Estimated by a model fitted to DFT

| crystal | theory | remark | work of separation [J/m²] |
|---|---|---|---|
| film of cubic Pd16S7(110) on cubic TaRuSb(110) | estimated r2SCAN+rVV10 | this method failed a lab check: work of separation | 3.06 |
| film of cubic Cu(111) on tetragonal CoGa3(100) | estimated r2SCAN+rVV10 | - | 2.55 |
| film of orthorhombic CsCuO(110) on cubic HfO2(111) | estimated r2SCAN+rVV10 | - | 0.39 |
| film of tetragonal NbIr(100) on hexagonal GaN(11-20) | estimated r2SCAN+rVV10 | this method failed a lab check: work of separation | 2.96 |
| I41md NbAs(001) on Cmcm Pd3Te2(010) | estimated r2SCAN+rVV10 | - | 3.1 |
| Fm-3m Pd(111) on I4/mcm Zr2Ni(101) | estimated r2SCAN+rVV10 | - | 4.87 |
| tetragonal zirconia-structured ZrO2(001)–Zr(0001) interface | estimated r2SCAN+rVV10 | this method failed a lab check: a work of adhesion's change between two substrates | 2.63 |
| film of hexagonal Cd(0001) on hexagonal Ti2GaC(0001) | estimated r2SCAN+rVV10 | - | 3.27 |
| film of monoclinic CuAl(001) on cubic SrHg(100) | estimated r2SCAN+rVV10 | - | 2.19 |
| film of cubic ScAl3(110) on orthorhombic Cr3C2(101) | estimated r2SCAN+rVV10 | - | 4.07 |
| Sr(001) on BeO(11−20) (wurtzite structure) | estimated r2SCAN+rVV10 | this method failed a lab check: a work of adhesion's change between two substrates | 0.47 |
| Al(001) on HfO2(111) (baddeleyite structure) | estimated r2SCAN+rVV10 | this method failed a lab check: a work of adhesion's change between two substrates | 1 |